# ML estimates for known or invented materials

ML-HSE06 + spin-orbit coupling gives the interface of InAs with InSb0.5As0.5 on In0.49Ga0.51As(110) a predicted band gap of InAs of 0.352 eV.
ML-HSE06 + spin-orbit coupling predicts that Si/GaAs on Si(110) has a predicted band gap of Si of 1.15 eV.
ML-HSE06 + spin-orbit coupling gives In0.4375Ga0.5625Sb/AlAs on AlAs0.75P0.25(001) a predicted band gap of In0.4375Ga0.5625Sb of 0.216 eV.
ML-HSE06 + spin-orbit coupling predicts that GaAs0.875P0.125/Ge on GaAs(001) has a predicted band gap of GaAs0.875P0.125 of 1.39 eV.
ML-HSE06 + spin-orbit coupling gives the interface of Si0.6875Ge0.21875Sn0.09375 with Si on Ge0.9Sn0.1(001) a predicted band gap of Si0.6875Ge0.21875Sn0.09375 of 0.457 eV.
ML-HSE06 + spin-orbit coupling predicts that the interface of In0.5Al0.0625Ga0.4375As with Al0.875In0.125P on InP(001) has a predicted band gap of In0.5Al0.0625Ga0.4375As of 0.74 eV.
ML-HSE06 + spin-orbit coupling predicts that the interface of Mg0.75Zn0.25S with ZnSe0.5625S0.4375 on Ge(110) has a predicted band gap of Zn0.25Mg0.75S of 3.98 eV.
ML-HSE06 + spin-orbit coupling gives the interface of In0.4375Al0.4375Ga0.125As with In0.5625Ga0.4375As0.25P0.75 on GaAs(001) a predicted band gap of In0.4375Al0.4375Ga0.125As of 1.43 eV.
ML-HSE06 + spin-orbit coupling gives the interface of Ga0.75Al0.25N with Ga0.6875In0.3125N on AlN(0001) a predicted band gap of Al0.25Ga0.75N of 3.78 eV.
ML-HSE06 + spin-orbit coupling gives the interface of Al0.25In0.75As with Ga0.25Al0.75Sb on In0.875Al0.125As(001) a predicted band gap of In0.75Al0.25As of 0.77 eV.
ML-HSE06 + spin-orbit coupling predicts that the interface of Ga0.9375Al0.0625As with Hg0.3125Zn0.6875S0.9375Se0.0625 on GaAs(110) has a predicted band gap of Al0.0625Ga0.9375As of 1.39 eV.
ML-HSE06 + spin-orbit coupling gives Al0.625Ga0.375As/In0.375Al0.625As0.125P0.875 on GaAs(001) a predicted band gap of Al0.625Ga0.375As of 1.96 eV.
ML-HSE06 + spin-orbit coupling predicts that the interface of Zn0.75Cd0.25Se0.4375Te0.5625 with GaSb0.6875As0.3125 on InP(001) has a predicted band gap of Zn0.75Cd0.25Se0.4375Te0.5625 of 1.60 eV.
ML-HSE06 + spin-orbit coupling predicts that the interface of AlSb0.5625P0.4375 with In0.5625Al0.4375As0.75Sb0.25 on GaAs(110) has a predicted band gap of AlP0.4375Sb0.5625 of 0.95 eV.
ML-HSE06 + spin-orbit coupling gives ZnS0.625Te0.375/Al0.875Ga0.125As0.6875Sb0.3125 on GaAs(001) a predicted band gap of ZnS0.625Te0.375 of 2.02 eV.
ML-HSE06 + spin-orbit coupling predicts that the interface of In0.25Al0.125Ga0.625N with In0.125Al0.4375Ga0.4375N on AlN(0001) has a predicted band gap of In0.25Al0.125Ga0.625N of 2.45 eV.
ML-HSE06 + spin-orbit coupling gives the interface of In0.6875Ga0.3125As0.6875Sb0.3125 with Ga0.375In0.625As on InP(001) a predicted band gap of In0.6875Ga0.3125As0.6875Sb0.3125 of 0.209 eV.
ML-HSE06 + spin-orbit coupling gives the interface of Cd0.5Zn0.5Se with Ga0.25In0.75P on CdSe(001) a predicted band gap of Zn0.5Cd0.5Se of 1.48 eV.
ML-HSE06 + spin-orbit coupling predicts that the interface of AlP0.5625As0.4375 with ZnSe on GaAs(110) has a predicted band gap of AlAs0.4375P0.5625 of 1.99 eV.
ML-HSE06 + spin-orbit coupling gives the interface of Ga0.125In0.875As with AlSb0.5As0.5 on InAs(001) a predicted band gap of In0.875Ga0.125As of 0.270 eV.
ML-HSE06 + spin-orbit coupling predicts that Al0.3125Ga0.6875As0.75Sb0.25/GaSb on Al0.8125Ga0.1875Sb(001) has a predicted band gap of Al0.3125Ga0.6875As0.75Sb0.25 of 0.371 eV.
ML-HSE06 + spin-orbit coupling predicts that the interface of GaP0.4375As0.5625 with Al0.4375Ga0.5625As0.75P0.25 on AlAs(001) has a predicted band gap of GaAs0.5625P0.4375 of 1.62 eV.
ML-HSE06 + spin-orbit coupling predicts that In0.3125Ga0.6875As/In0.6875Ga0.3125As0.3125P0.6875 on GaAs(001) has a predicted band gap of In0.3125Ga0.6875As of 0.88 eV.
ML-HSE06 + spin-orbit coupling predicts that the interface of Al0.8125In0.1875P with Ge0.5Si0.5 on Ge(001) has a predicted band gap of In0.1875Al0.8125P of 1.86 eV.